ML-r2SCAN+U gives a neutral O vacancy in AlPO3 (Pnma) (O-rich) an E_form of 5.14 eV.
ML-r²SCAN predicts that a neutral C vacancy in Ti2NbBC2O (P-3m1) (C-rich) has an E_form of 0.73 eV.
ML-r²SCAN predicts that a neutral F vacancy in CaSnF6 (R-3) (F-rich) has an E_form of 5.37 eV.
ML-r²SCAN gives the neutral point defect V_N in Ti4MoN5 (I4/m) (nitrogen chemical potential at its upper limit) an E_form of 1.66 eV.
ML-r2SCAN+U predicts that a neutral F vacancy in Ca2MnF6 (I4/mmm) (F-rich) has an E_form of 6.39 eV.
ML-r²SCAN gives the neutral point defect V_Se in Sc2Se (P-3m1) (selenium chemical potential at its upper limit) an E_form of 4.42 eV.
ML-r²SCAN gives the neutral point defect V_O in Sr2La2Cu3FeO10 (Pbam) (oxygen chemical potential at its upper limit) an E_form of 1.71 eV.
ML-r²SCAN predicts that the neutral point defect V_Zn in Zn8Te7S (F-43m) (zinc chemical potential at its upper limit) has an E_form of 2.41 eV.
ML-r²SCAN gives the neutral point defect V_Zn in CaNi5Zn7 (Imm2) (zinc chemical potential at its upper limit) an E_form of 1.39 eV.
ML-r²SCAN predicts that a neutral As vacancy in NiSnAs (Pmn21) (As-rich) has an E_form of 1.67 eV.
ML-r²SCAN predicts that a neutral Sb vacancy in Si2CSb (I-42d) (Sb-rich) has an E_form of 1.36 eV.
ML-r²SCAN predicts that the neutral point defect V_Cd in CdSnAsP (I212121) (cadmium chemical potential at its upper limit) has an E_form of 2.54 eV.
ML-r2SCAN+rVV10 gives the neutral point defect V_In in InGeS (C2/m) (indium chemical potential at its upper limit) an E_form of 2.55 eV.
ML-r²SCAN predicts that the neutral point defect V_Zr in Ti7ZrO16 (I-4m2) (zirconium chemical potential at its upper limit) has an E_form of 14.22 eV.
ML-r²SCAN predicts that the neutral point defect V_Mo in Mo2Ga2C (P63/mmc) (molybdenum chemical potential at its upper limit) has an E_form of 2.17 eV.
ML-r²SCAN predicts that the neutral point defect V_Zn in Ba2PdZn (Amm2) (zinc chemical potential at its upper limit) has an E_form of 0.54 eV.
ML-r2SCAN+rVV10 gives the neutral point defect V_As in ZnGa2SnAs4 (I-42m) (arsenic chemical potential at its upper limit) an E_form of 2.59 eV.
ML-r²SCAN gives the neutral point defect V_N in Hf2CuN (Cmcm) (nitrogen chemical potential at its upper limit) an E_form of 4.14 eV.
ML-r²SCAN gives the neutral point defect V_N in Ge3Si9N16 (P-6) (nitrogen chemical potential at its upper limit) an E_form of 3.79 eV.
ML-r²SCAN gives the neutral point defect V_Y in Y4Mg3SnAs2Rh8 (P4/mmm) (yttrium chemical potential at its upper limit) an E_form of 3.19 eV.
ML-r2SCAN+rVV10 predicts that the neutral point defect V_P in AuInP4 (I-4) (phosphorus chemical potential at its upper limit) has an E_form of 1.48 eV.
ML-r²SCAN predicts that the neutral point defect V_Ta in ScTaGe (P4/nmm) (tantalum chemical potential at its upper limit) has an E_form of 2.35 eV.
ML-r2SCAN+U gives the neutral point defect V_O in SrMo4O8 (P-1) (oxygen chemical potential at its upper limit) an E_form of 4.90 eV.
ML-r²SCAN predicts that a neutral Ti vacancy in TiIn2Ge (P63/mmc) (Ti-rich) has an E_form of 1.40 eV.